Values estimated by a neural network for known or invented materials (not simulated directly):

When NH4Cs(H2PO4)2 (space group P21/c) is calculated with ML-r2SCAN+rVV10 shifted to the HSE06 gap, the α at 589 nm (direct transitions only) is 0.0 per μm. When magnesium molybdate (space group Pbcn, #60) is calculated with ML-r2SCAN shifted to the HSE06 gap, the α at 589 nm (direct transitions only) is 0.0 per μm. We ran ML-r2SCAN+U shifted to the HSE06 gap on cadmium pyrosulfate (space group P2₁/c, #14) and found that its α at 589 nm (direct transitions only) is 0.0 per μm. We ran ML-r2SCAN shifted to the HSE06 gap + spin-orbit coupling on cesium aluminum chloride (space group P2/c, #13) and found that its α at 589 nm (direct transitions only) is 0.0 per μm. When neptunium(III) chloride (space group Cmcm, #63) is calculated with ML-r2SCAN+rVV10 shifted to the HSE06 gap, the α at 589 nm (direct transitions only) is 0.0 per μm. When CeCl₆Rb₃ (space group R-3c, #167) is calculated with ML-r2SCAN+U+rVV10 shifted to the HSE06 gap, the α at 589 nm (direct transitions only) is 0.0 per μm. When F₄NiSn (space group P-1, #2) is calculated with ML-r2SCAN+U shifted to the HSE06 gap, the α at 589 nm (direct transitions only) is 0.0 per μm. We ran ML-r2SCAN shifted to the HSE06 gap on O₁₂RaRb₄U₃ (space group Im-3m, #229) and found that its α at 589 nm (direct transitions only) is 0.0 per μm. When Ba₂O₁₀P₂U (space group C2/m, #12) is calculated with ML-r2SCAN shifted to the HSE06 gap, the α at 589 nm (direct transitions only) is 0.0 per μm. We ran ML-r2SCAN+rVV10 shifted to the HSE06 gap on Br₄CuRb₂ (space group P4/mmm, #123) and found that its α at 589 nm (direct transitions only) is 0.0 per μm. We ran ML-r2SCAN+rVV10 shifted to the HSE06 gap on K₇Rb₈S₈SbTe₈ (space group Pnma, #62) and found that its α at 589 nm (direct transitions only) is 0.1 per μm. We ran ML-r2SCAN shifted to the HSE06 gap on C₂NaO₆Sc (space group R-3, #148) and found that its α at 589 nm (direct transitions only) is 0.0 per μm.